formula	functional	remark	estimated Tauc gap [eV]
amorphous Co38Ti33Si18Zr11 oxide	ML-r2SCAN with HSE06's shift	a learned potential made the glass; this method failed a lab check	4.2
amorphous Se37Ge34Sb18Ag11	ML-r2SCAN with HSE06's shift	a learned potential made the glass; this method failed a lab check	0.4
amorphous Se32Zr31Te22Sb15	ML-r2SCAN with HSE06's shift	a learned potential made the glass; this method failed a lab check	1.4
amorphous TiO2-doped HfO2 (15 mol% TiO2)	ML-r2SCAN with HSE06's shift	a learned potential made the glass; this method failed a lab check	4.3
amorphous Ga61Mg39	ML-r2SCAN with HSE06's shift	a learned potential made the glass; this method failed a lab check	1.7
amorphous Mo71Al29 oxynitride with 37% N	ML-r2SCAN with HSE06's shift	a learned potential made the glass; this method failed a lab check	3.1
amorphous Co60Al40 oxide	ML-r2SCAN with HSE06's shift	a learned potential made the glass; this method failed a lab check	3.9
amorphous Al79Fe12Si9 oxynitride with 49% N	ML-r2SCAN with HSE06's shift	a learned potential made the glass; this method failed a lab check	3.7
amorphous SiO2-doped ZrO2 (14 mol% SiO2)	ML-r2SCAN with HSE06's shift	a learned potential made the glass; this method failed a lab check	5.2
amorphous Ge0.68Ti0.22Y0.1O0.78N0.78	ML-r2SCAN with HSE06's shift	a learned potential made the glass; this method failed a lab check	3.2
amorphous Te40Se38P22	ML-r2SCAN with HSE06's shift	a learned potential made the glass; this method failed a lab check	0.9
amorphous Si0.73Te0.22Al0.05O0.72N0.84	ML-r2SCAN with HSE06's shift	a learned potential made the glass; this method failed a lab check	3.4
amorphous Ta2O5-ZrO2-Bi2O3 (molar ratio 70.3:19.8:9.9)	ML-r2SCAN with HSE06's shift	a learned potential made the glass; this method failed a lab check	4.5
amorphous Te57Ta26Mo17	ML-r2SCAN with HSE06's shift	a learned potential made the glass; this method failed a lab check	1.6
amorphous Sn72In12Ge8S8	ML-r2SCAN with HSE06's shift	a learned potential made the glass; this method failed a lab check	0.3
amorphous HfO2-Lu2O3-La2O3 (molar ratio 95.3:3.7:1)	ML-r2SCAN with HSE06's shift	a learned potential made the glass; this method failed a lab check	5.5